Rough figures, taken from calculations and perturbed at random.

Result for Br as an interstitial at the interface of Si on Si0.75Ge0.25(001) (1.66×10¹⁴ per cm²) (remark: the alloy is an ordered stand-in), approximate r2SCAN level, segregation energy from bulk Si: -0.01 eV.
Approximate HSE06 predicts the pair binding energy for neutral defects (energy cost of separating the pair) for the Si_Ga-Cd_Ga complex in GaP to be 2.72 eV.
Property: interface segregation energy with respect to a bulk-like site in Si0.25Ge0.75; system: Bi substituting for Ge or Si at the interface of Ge grown on Si0.25Ge0.75(001) (0.79×10¹⁴ per cm²) (remark: the alloy is an ordered stand-in); approximate r2SCAN value: 0.0 eV.
In approximate r2SCAN+rVV10 with HSE06 band edges, the hole barrier from CaO2 into SrNiF6 associated with a film of tetragonal calcium peroxide (001) on rhombohedral SrNiF6(11-20) is 2.03 eV.
With exchange and correlation described by approximate HSE06, the migration energy barrier along the [0 0 1] direction for F_i diffusion in rutile TiO2 (P4_2/mnm, q=-1) (remark: In r2SCAN a form with the displaced host atom further from the guest, or the host further rearranged, lies up to 0.2 eV below the lowest compact form) is 0.4 eV.
Evaluating the acceptor ionization energy (0/-) for the V_O-As_Si complex in alpha-quartz SiO2 (P3_221) with approximate PBE0 gives about 6.04 eV.
For a film of tetragonal CuBSe2(101) on β-In2S3(001), the work of separation per unit area at the approximate r2SCAN+rVV10 level of theory is about 0.33 J/m².
With the approximate r2SCAN functional, the unrelaxed work of separation for Al3W on amorphous HfSiO4 (remark: a learned potential made the glass) works out to about 1.41 J/m².
We consider the B-for-Si substitution in layer 2 of a-Ti0.50Si0.50/Si interface sample 26 (site 2, NN: 1 Ti + 4 Si), for which the approximate r2SCAN (VASP, unrelaxed, k points: 4) ΔE_seg (bulk reference) is about -0.89 eV.
Method: approximate r2SCAN; property: impurity energy on the Si sublattice in the first atomic plane of Si0.75Ge0.25, referenced to the principal interfacial site; structure: N in place of Ge or Si at the interface of Si on Si0.75Ge0.25(001) (1.66×10¹⁴ per cm²) (remark: another sort of site lies lower; the alloy is an ordered stand-in; a nearly equal site gives another shift); value: 0.07 eV.
The approximate r2SCAN result for the pair binding energy for (Cl_S–V_Zn)^{-} from Cl_S^{+} + V_Zn^{2-} (energy cost of separating the pair) of the V_Zn-Cl_S complex in zinc-blende ZnS is 1.44 eV.
